## ZrO2 (space group P21/c), Ta on Zr's site
ML-r2SCAN with HSE06 band edges results
remark: further charges may be stable
acceptor ionization energy (0/-): 4.90 eV

## melt-quenched amorphous titanium germanium tantalum oxide (Ti0.63Ge0.28Ta0.09O2.045)
ML-r2SCAN+rVV10 results
remark: a learned potential made the glass
ρ: 4.36 g/cm3

## WIrMnO6 (space group R3m)
ML-r2SCAN+U results
plasma frequency ωp: 1.11 eV

## SnMgP2 (space group Pna2_1), native P interstitial
ML-HSE06 results
remark: further charges may be stable
acceptor ionization energy (0/-): 1.34 eV